Values estimated by a neural network for known or invented materials (not calculations)

ML-r2SCAN meta-GGA gives a (121)-oriented surface of barium magnesium hafnium oxide (Ba4MgHf3O11) (space group Pc) an ionization energy of 4.9 eV.
an ML model of the study of adsorption in HSE06 (starting from r2SCAN's structures) gives the (100) surface of SrNiCu4 (space group Cmmm) an adsorption energy of S by HSE06 of -2.5 eV.
ML-HSE06 hybrid DFT predicts that Fe_Mg in ordered Mg0.5Zn0.5Se (space group P-4m2) (remark: further charges may be stable) has a transition level above valence band (+1/0) of 0.7 eV.
an ML model of a dielectric-dependent hybrid + SOC predicts that the interface of bismuth scandate with Ba0.5Pb0.5TiO3, (001) orientation, at the in-plane lattice constant of NdGaO3 (remark: this method failed a lab check) has a hole barrier from the first layer into the second of 0.0 eV.
ML-r2SCAN meta-GGA gives Cu and Ho on each other's sites in holmium copper carbide (HoCuC2) (space group Amm2) (charge: 0) an energy to exchange two nearby atoms of 5.2 eV.
ML-r2SCAN meta-GGA gives Ir3Pt on amorphous Al2O3 (remark: a learned potential made the glass; this method failed a lab check) an effective work function of 5.2 eV.
ML-RPBE gives a (100)-oriented surface of zinc copper tin oxide (Zn3Cu3SnO8) (space group Fm-3m) an adsorption energy of CO by RPBE of -0.5 eV.
ML-r2SCAN meta-GGA gives a (010)-oriented surface of CuSiO3 (space group Pbca) (from the bulk band edges) an ionization energy of 7.1 eV.